Surrogate-model predictions

## BN in F-43m, C on N's site next to Si on N's site
ML-DFT-HSE06 results
binding energy (positive if they attract) (between neutral defects): 2.09 eV

## diamond cubic Si, Cu-N pair (Cu_{i}–N_{i})
surrogate DFT-HSE06 results
binding energy (positive if they attract) (between neutral defects): 1.65 eV

## alpha-Ge, Sb-Se pair (Sb_{Ge}–Se_{Ge})
estimated DFT-HSE06 results
binding energy (positive if they attract) (Sb_Ge(+1) + Se_Ge(+2) → Sb_Ge–Se_Ge(+3)): -0.73 eV

## cubic GaSb, Se-Si pair (Se_{Sb}–Si_{Ga})
ML-estimated DFT-HSE06 results
binding energy (positive if they attract) (Se_Sb(+1) + Si_Ga(+1) + 2 e⁻ → Se_Sb–Si_Ga(0)): 0.14 eV